Neural-network predictions (not calculations).

| Formula | Method | Remark | Hole barrier from the first layer into the second [eV] |
|---|---|---|---|
| PbTi0.25Ge0.75O3/Ca0.5Pb0.5Sn0.5Ti0.5O3 on LaSc0.5Lu0.5O3(001) | an ML model of a dielectric-dependent hybrid + SOC | this method failed a lab check | 0.0 |
| LaxY1−xGaO3 (x = 0.5)–BaTiO3 heterointerface (substrate: K0.5Na0.5TaO3(001)) | an ML model of a dielectric-dependent hybrid + SOC | this method failed a lab check | -0.4 |
| LaAlxSc1−xO3 (x = 0.25)–SrSnxTi1−xO3 (x = 0.5) heterointerface (substrate: SrZrO3(001)) | an ML model of a dielectric-dependent hybrid + SOC | this method failed a lab check | 0.2 |
| Ba0.5Ca0.5Hf0.25Sn0.75O3–PbTiO3 heterointerface (substrate: PbTiO3(001)) | an ML model of a dielectric-dependent hybrid + SOC | this method failed a lab check | -1.8 |
| BiGaO3/LaGa0.75Sc0.25O3 on BaSnO3(001) | an ML model of a dielectric-dependent hybrid + SOC | this method failed a lab check | 0.8 |
| β-(AlxGa1−x)2O3 (x = 0.375)–β-(AlxIn1−x)2O3 (x = 0.75) heterointerface (substrate: β-Al1.25In0.5Ga0.25O3(010)) | an ML model of a dielectric-dependent hybrid + SOC | this method failed a lab check | 0.3 |
| PbHfO3/LaGa0.5Y0.5O3 on Ba0.5Pb0.5SnO3(001) | an ML model of a dielectric-dependent hybrid + SOC | this method failed a lab check | 0.8 |
| SrTiO3–YxBi1−xGaO3 (x = 0.5) heterointerface (substrate: PbSn0.5Ti0.5O3(001)) | an ML model of a dielectric-dependent hybrid + SOC | this method failed a lab check | -0.5 |
| β-AlInxGa1−xO3 (x = 0.5)–β-AlGaO3 heterointerface (substrate: β-Ga2O3(−201)) | an ML model of a dielectric-dependent hybrid + SOC | this method failed a lab check | 0.4 |
| AgNbO3/KTaO3 on SrHf0.25Ti0.75O3(001) | an ML model of a dielectric-dependent hybrid + SOC | this method failed a lab check | 0.9 |
| LaScO3–PbHfxGe1−xO3 (x = 0.5) heterointerface (substrate: K0.5Ag0.5TaO3(001)) | an ML model of a dielectric-dependent hybrid + SOC | this method failed a lab check | -0.7 |
| β-(InxGa1−x)2O3 (x = 0.25)–β-(AlxGa1−x)2O3 (x = 0.375) heterointerface (substrate: β-Ga2O3(010)) | an ML model of a dielectric-dependent hybrid + SOC | this method failed a lab check | 0.0 |
| BaTiO3–LaScO3 heterointerface (substrate: YInO3(001)) | an ML model of a dielectric-dependent hybrid + SOC | this method failed a lab check | 0.3 |
| KTa0.75Nb0.25O3/CaTiO3 on LaAlO3(001) | an ML model of a dielectric-dependent hybrid + SOC | this method failed a lab check | -0.2 |
| PbTiO3–PbTixGe1−xO3 (x = 0.25) heterointerface (substrate: Ba0.5Pb0.5TiO3(001)) | an ML model of a dielectric-dependent hybrid + SOC | this method failed a lab check | 0.2 |
| β-In0.5Ga1.5O3/β-Al1.5Ga0.5O3 on β-Ga2O3(−201) | an ML model of a dielectric-dependent hybrid + SOC | this method failed a lab check | 0.7 |